Rough figures, taken from calculations and perturbed at random

A tantalum substitutional on hafnium paired with a lanthanum substitutional on hafnium in monoclinic HfO$_2$ (P2$_1$/c) was studied in approximate HSE06 (remark: the host may rearrange around La_Hf–Ta_Hf(+2); the host may rearrange around La_Hf(+1)), where its pairing energy (La$_{Hf}$ (q = +1) + Ta$_{Hf}$ (q = +1) → (La$_{Hf}$–Ta$_{Hf}$) (q = +2), positive means attraction) equals -0.13 eV.